Machine-learned estimates follow: all values approximate what the named method would give, and none is a calculation or measurement. Some random noise has been added.

Evaluating the interfacial work of separation for Cr(110) on Zr-ended SrZrO3(101) (orthorhombic perovskite structure) with 10.4 atoms of O per square nanometre between them (remark: not checked against measurements) with ML-predicted r2SCAN gives 0.74 J/m².
If ML-predicted HSE06 is used for the O interstitial and Ag at an interstitial site side by side in 3C-SiC, the resulting neutral binding energy (referenced to the two isolated neutral defects, positive if pairing is favoured) is 2.3 eV.
For one vanadium atom in an interstitial position bound to a monovacancy with one Te substituted in its first shell in Ge (remark: all defects neutral), we find the ML-predicted HSE06 binding energy of the added interstitial to be 3.0 eV.
If ML-predicted HSE06 is used for the nearest-neighbour pair of the Ta_Ge substitutional defect and Se on a host lattice site in Ge, the resulting pair binding energy (neutral charge states, negative if unbound) is 1.4 eV.
If ML-predicted HSE06 is used for the Na interstitial as a nearest neighbour of a single Ta interstitial in Ge, the resulting binding energy (neutral pair relative to its separate neutral parts, positive if bound) is 1.0 eV.
The binding energy (cost of moving the two defects far apart, all species neutral) for the first-neighbour pair formed by the B_i defect and a single Ba atom replacing Ge in SiGe, ordered as zinc blende (the real alloy is random), according to ML-predicted HSE06, is about 3.38 eV.
Estimated pairing energy (isolated neutral defects minus neutral pair, positive if bound) for a complex of Se at a site normally held by O and a single Zn atom replacing Si at nearest-neighbour separation in SiO2 (P3221) (ML-predicted HSE06): 3.30 eV.
If you need the segregation energy (final minus initial energy as the dopant leaves the semiconductor interior for the best interface site) for interstitial Ni at the NbPtSi/Ge(001) interface (remark: an idealized interface), ML-predicted r2SCAN gives -1.8 eV.
The short answer is that the ML-predicted r2SCAN relaxed film-substrate work of separation for TiSi2(111) (C54 structure) coated with Ce(111), with 1/3 ML of Mg at the boundary (remark: not checked against measurements) is 2.3 J/m2.
If ML-predicted r2SCAN is used for one Te atom in place of a host Si atom at the interface between ErGa2 and SiGe(001) (remark: an idealized interface), the resulting interfacial segregation energy is -2.1 eV.
The ML-predicted r2SCAN value of the minimum segregation energy (interface minus semiconductor interior, at the most favourable site) for Al substituting for Ge at the plane of contact between VSi2 and Ge(111) (remark: an idealized interface) is about -0.5 eV.
The ML-predicted r2SCAN+rVV10 functional places the work of separation (relaxed, with the impurity staying on whichever surface gives the lower energy) for rock salt-type KCl(001) covered first with an amount of C equivalent to 0.60 ML and then with Ir(111) (remark: this method failed a lab check: a work of adhesion's change between two substrates) at 0.45 J/m².
If ML-predicted HSE06 is used for an interstitial Cl atom and a substitutional Se atom on neighbouring sites in germanium, the resulting binding energy (separated minus paired, all defects neutral) is about 1.6 eV.
The impurity-modified work of separation for Ta(110) in contact with In2O3(110) (bixbyite structure) across an interface containing H at 3/4 monolayer coverage (remark: this method failed a lab check: a work of adhesion's change between two substrates), according to ML-predicted r2SCAN+rVV10, is 2.22 J/m2.
